These calculated values have been blurred a little, so none is exact.

We consider an Ir3Zr gate on amorphous Al2O3 (remark: a learned potential made the glass), for which the approximate DFT-r2SCAN unrelaxed work of separation is 2.5 J/m².
Approximate DFT-r2SCAN upper bound on the migration barrier (within the (0 1 0) plane) for Ag migration by the interstitial mechanism in HfO2 (Pca21, polar orthorhombic, charge +1): about 1.1 eV.
Using approximate DFT-r2SCAN, we find that the transition level above valence band (-1/-2) for Hf on Zr's site next to Ti on Zr's site in monoclinic ZrO2 (P21/c) is about 4.13 eV.
Going by approximate DFT-r2SCAN, the upper bound on the migration barrier (in all three dimensions) for vacancy-assisted diffusion of substitutional gallium on aluminum sites in θ-Al2O3 (C2/m, -3 charge state) should be 3.36 eV.
We report the approximate r2SCAN (VASP, relaxed, force limit: 0.01, spin orbit: False) shift of the electron barrier for a substitutional antimony impurity at the amorphous-Ti0.62Si0.38-on-Si contact (sample 2, atomic plane 1, Si site 3, first shell of 4 Ti and 3 Si) as about -0.15 eV.
Approximate HSE06 + spin-orbit coupling predicts the hole barrier from the first layer into the second for the In0.8125Ga0.1875As/In0.5625Al0.4375As interface, coherently strained to (001)-oriented InP to be 0.30 eV.
Property: hole barrier from the first layer into the second; system: Ge/AlAs0.375P0.625 on Ge(110); approximate HSE06 + spin-orbit coupling value: 1.42 eV.
Going by approximate r2SCAN with HSE06 band edges, the hole barrier for AlAs(001) covered by GdSi (remark: this method failed a lab check: a barrier's change between two contacts on one III–V crystal; this method failed a lab check: a barrier's change between two nitrides or other such compounds on Si or Ge; 4f levels left out) should be 1.61 eV.
Density functional theory with approximate DFT-HSE06 puts the migration barrier (within the (0 0 1) plane) for H_i migration in hexagonal La2O3 (P-3m1, -1 charge state) at about 0.77 eV.
Question: For Sr on Hf's site next to Sr on Hf's site in HfZrO4 (Pc, an ordered alloy) (remark: Sr_Hf–Sr_Hf(-4) can rearrange into a lower defect), what is the metastable transition level above valence band (-3/-4) in approximate DFT-HSE06? Answer: 1.35 eV.
Entry for Ni migration by the interstitial mechanism in HfSiO4 (I41/amd, zircon-type, charge 0): approximate DFT-r2SCAN upper bound on the migration barrier (in all three dimensions) = 2.31 eV.
Based on approximate r2SCAN+rVV10, the work of separation for tetragonal InGaP2(100) [zincblende (110)] with a tetragonal SnO2(100) overlayer is estimated at about 1.6 J/m².
If approximate r2SCAN+rVV10 with HSE06 band edges is used for BN on MoTe2 (remark: this method failed a lab check: barrier for holes), the resulting hole barrier from the lower sheet into the upper is 2.5 eV.
